A fitted model's guesses for possibly hypothetical materials (not calculations):

Formula  Space group  Method  Interband ε2 (1.5 eV)
NbRhPt  Cmmm  ML-DFT (r2SCAN)  34.4
La₂Zn₄Al₃Ge  P-4m2  ML-DFT (r2SCAN)  30.2